1. Ca2CuZn3 in Imm2: ML-DFT-r2SCAN width of hyperbolic range 0.000 eV